Predictions of a model fitted to DFT for possibly hypothetical materials:

Within ML-DFT-r2SCAN, crystalline OsRh on amorphous HfO2 with 7 O/nm² between them (remark: a learned potential made the glass; this method failed a lab check) is found to have an effective workfunction Φ<sub>eff</sub> of 5.91 eV.

Ag(111) on CaTiO3(001) (orthorhombic perovskite structure) was studied in ML-r2SCAN+rVV10 (remark: this method failed a lab check), where its separation work equals 0.72 J/m².

Pm-3m KZnF3(110) on F-43m ZnSe(110) was studied in ML-r2SCAN+rVV10 with HSE06 band edges, where its barrier height for holes going from KZnF<sub>3</sub> to ZnSe equals -3.44 eV.

Within ML-DFT-r2SCAN, CoAl2Si (space group Pnma) is found to have a predicted band-gap energy of 0.00 eV.